Machine-learning estimates, not calculations

With ML-estimated DFT-HSE06, we obtain for Mo substituting for Ga paired with N in an interstitial position in beta-gallium(III) oxide (remark: shallow levels aren't counted) a (+3/+2) thermodynamic transition level above the valence band edge of 0.98 eV.
Calculations on Mg on B's site next to P on B's site in BN (F-43m) with ML-DFT-HSE06 yield a binding energy Eb for Mg_B^-1 + P_B^+2 -> (Mg_B–P_B)^+1 (> 0 is attractive) of 1.62 eV.
Calculations on Cr in an interstitial position paired with Ni in an interstitial position in wurtzite zinc(II) oxide with estimated DFT-HSE06 (remark: shallow levels aren't counted) yield a (+4/+3) thermodynamic transition level above the valence band edge of 0.29 eV.
With ML-DFT-HSE06, we obtain for a substitutional Nb dopant paired with H in an interstitial position in diamond cubic silicon (Fd-3m) a binding energy Eb for Nb_Si^+1 + H_i^-1 -> (Nb_Si–H_i)^0 (> 0 is attractive) of 1.44 eV.
With ML-estimated DFT-HSE06, we obtain for In substituting for Ga paired with Sr substituting for Ga in wurtzite gallium(III) nitride a binding energy Eb for neutral defects (> 0 is attractive) of -0.02 eV.
Calculations on Te substituting for O paired with N in an interstitial position in monoclinic hafnia (P2_1/c) with ML-predicted DFT-HSE06 (remark: shallow levels aren't counted) yield a (+6/+5) thermodynamic transition level below the conduction band edge of 5.02 eV.
With ML-DFT-HSE06, we obtain for W on Zr's site next to interstitial Cu in monoclinic ZrO2 (P21/c) (remark: shallow levels aren't counted) a (+4/+3) thermodynamic transition level above the valence band edge of 1.79 eV.
Calculations on Nb substituting for Al paired with Ta substituting for Al in theta-aluminum oxide (C2/m) with estimated DFT-HSE06 (remark: shallow levels aren't counted) yield a (+4/+3) thermodynamic transition level above the valence band edge of 2.3 eV.